Machine-learning estimates, not calculations

InNbO4(110) (P2/c) covered by LiO(10-10) (P6_3/mmc) was studied in ML-estimated r²SCAN+rVV10, where its work of separation equals 0.68 J/m2.